Estimated by a model fitted to DFT

Fd-3m TiW(100) [bcc (100)] on P63mc BeO(11-20)
functional: surrogate r2SCAN+rVV10
remark: this method failed a lab check: work of separation
ideal work of separation: 2.29 J m-2

potassium fluoride (100) on an iron diarsenide (101) substrate
functional: surrogate r2SCAN+rVV10
ideal work of separation: 0.3 J m-2

tin(100)/zinc blende-structured silicon carbide (110) stack
functional: surrogate r2SCAN+rVV10
remark: this method failed its lab check
ideal work of separation: 1.83 J m-2

ruthenium(0001)/YB-terminated yttrium diboride (11−21) stack
functional: surrogate r2SCAN+rVV10
remark: this method has passed no lab check, and failed one on pairs that react
ideal work of separation: 4.39 J m-2

niobium carbide (100) on a GeAsSe(001) substrate
functional: surrogate r2SCAN+rVV10
remark: this method failed a lab check: work of separation
ideal work of separation: 0.57 J m-2

vanadium phosphide (10-10) on a NdMg2(100) substrate
functional: surrogate r2SCAN+rVV10
ideal work of separation: 2.51 J m-2

Ni(111) on ZnF2(100) (rutile structure)
functional: surrogate r2SCAN+rVV10
remark: this method has passed no lab check, and failed one on pairs that react
ideal work of separation: 0.68 J m-2

cubic cadmium sulfide (110) on a barium metaplumbate (001) substrate
functional: surrogate r2SCAN+rVV10
ideal work of separation: 1.13 J m-2